crystalline YNbN2/Al2O3 gate stack, interfacial oxygen 4.5 nm⁻² by ML-r2SCAN meta-GGA (remark: a learned potential made the glass) => unrelaxed interfacial separation energy per unit area 4.28 J/m^2
Al3Nb/Al2O3 gate stack by ML-r2SCAN meta-GGA (remark: a learned potential made the glass) => unrelaxed interfacial separation energy per unit area 1.51 J/m^2
Ni3Mn/ZrO2 gate stack, interfacial oxygen 4.5 nm⁻² by ML-r2SCAN meta-GGA (remark: a learned potential made the glass) => unrelaxed interfacial separation energy per unit area 2.70 J/m^2
Co3W on amorphous Al2O3 by ML-r2SCAN meta-GGA (remark: a learned potential made the glass) => unrelaxed interfacial separation energy per unit area 1.82 J/m^2
crystalline ReZr/HfO2 gate stack by ML-r2SCAN meta-GGA (remark: a learned potential made the glass) => unrelaxed interfacial separation energy per unit area 3.96 J/m^2
crystalline NbC/ZrO2 gate stack, interfacial oxygen 7 nm⁻² by ML-r2SCAN meta-GGA (remark: a learned potential made the glass) => unrelaxed interfacial separation energy per unit area 3.07 J/m^2
Cd on amorphous ZrO2 by ML-r2SCAN meta-GGA (remark: a learned potential made the glass) => unrelaxed interfacial separation energy per unit area 0.42 J/m^2
largely disordered BaPt/HfO2 gate stack by ML-r2SCAN meta-GGA (remark: a learned potential made the glass) => unrelaxed interfacial separation energy per unit area 2.44 J/m^2
Ru3Ni/HfO2 gate stack by ML-r2SCAN meta-GGA (remark: a learned potential made the glass) => unrelaxed interfacial separation energy per unit area 2.01 J/m^2
crystalline Hf3ZrN4/SiO2 gate stack by ML-r2SCAN meta-GGA (remark: a learned potential made the glass) => unrelaxed interfacial separation energy per unit area 0.70 J/m^2
crystalline Y3Zr/Al2O3 gate stack by ML-r2SCAN meta-GGA (remark: a learned potential made the glass) => unrelaxed interfacial separation energy per unit area 4.37 J/m^2
Au3Zr/HfO2 gate stack by ML-r2SCAN meta-GGA (remark: a learned potential made the glass) => unrelaxed interfacial separation energy per unit area 2.10 J/m^2
crystalline Ta/HfSiO4 gate stack by ML-r2SCAN meta-GGA (remark: a learned potential made the glass) => unrelaxed interfacial separation energy per unit area 2.56 J/m^2
Sn3Pb/ZrO2 gate stack by ML-r2SCAN meta-GGA (remark: a learned potential made the glass) => unrelaxed interfacial separation energy per unit area 0.37 J/m^2
crystalline BeN/Al2O3 gate stack, interfacial oxygen 4.5 nm⁻² by ML-r2SCAN meta-GGA (remark: a learned potential made the glass) => unrelaxed interfacial separation energy per unit area 3.50 J/m^2
Al on amorphous ZrO2 with 4.5 O/nm² between them by ML-r2SCAN meta-GGA (remark: a learned potential made the glass) => unrelaxed interfacial separation energy per unit area 3.32 J/m^2
largely disordered CrMg/HfO2 gate stack by ML-r2SCAN meta-GGA (remark: a learned potential made the glass) => unrelaxed interfacial separation energy per unit area 2.76 J/m^2
AgV/ZrO2 gate stack by ML-r2SCAN meta-GGA (remark: a learned potential made the glass) => unrelaxed interfacial separation energy per unit area 1.11 J/m^2
largely disordered Ru3Ni/HfO2 gate stack, interfacial oxygen 2 nm⁻² by ML-r2SCAN meta-GGA (remark: a learned potential made the glass) => unrelaxed interfacial separation energy per unit area 1.93 J/m^2
HfY/SiO2 gate stack by ML-r2SCAN meta-GGA (remark: a learned potential made the glass) => unrelaxed interfacial separation energy per unit area 3.14 J/m^2
crystalline Ga/Al2O3 gate stack by ML-r2SCAN meta-GGA (remark: a learned potential made the glass) => unrelaxed interfacial separation energy per unit area 0.62 J/m^2
crystalline Ti3HfN4/HfO2 gate stack by ML-r2SCAN meta-GGA (remark: a learned potential made the glass) => unrelaxed interfacial separation energy per unit area 2.01 J/m^2
crystalline Ag3Nb on amorphous ZrO2 by ML-r2SCAN meta-GGA (remark: a learned potential made the glass) => unrelaxed interfacial separation energy per unit area 1.82 J/m^2
TaHf on amorphous ZrO2 with 7 O/nm² between them by ML-r2SCAN meta-GGA (remark: a learned potential made the glass) => unrelaxed interfacial separation energy per unit area 3.26 J/m^2
crystalline Nb3SbN4 on amorphous Al2O3 by ML-r2SCAN meta-GGA (remark: a learned potential made the glass) => unrelaxed interfacial separation energy per unit area 1.05 J/m^2
crystalline Mo3WN4/Al2O3 gate stack by ML-r2SCAN meta-GGA (remark: a learned potential made the glass) => unrelaxed interfacial separation energy per unit area 1.68 J/m^2
Fe3Sc/Al2O3 gate stack by ML-r2SCAN meta-GGA (remark: a learned potential made the glass) => unrelaxed interfacial separation energy per unit area 3.17 J/m^2
crystalline Zr3V on amorphous HfO2 with 2 O/nm² between them by ML-r2SCAN meta-GGA (remark: a learned potential made the glass) => unrelaxed interfacial separation energy per unit area 3.87 J/m^2
crystalline V3ZrN4/Al2O3 gate stack by ML-r2SCAN meta-GGA (remark: a learned potential made the glass) => unrelaxed interfacial separation energy per unit area 1.37 J/m^2
MnRu on amorphous HfO2 by ML-r2SCAN meta-GGA (remark: a learned potential made the glass) => unrelaxed interfacial separation energy per unit area 2.15 J/m^2
crystalline BePt/HfSiO4 gate stack, interfacial oxygen 7 nm⁻² by ML-r2SCAN meta-GGA (remark: a learned potential made the glass) => unrelaxed interfacial separation energy per unit area 2.52 J/m^2
MgMo on amorphous HfSiO4 by ML-r2SCAN meta-GGA (remark: a learned potential made the glass) => unrelaxed interfacial separation energy per unit area 1.41 J/m^2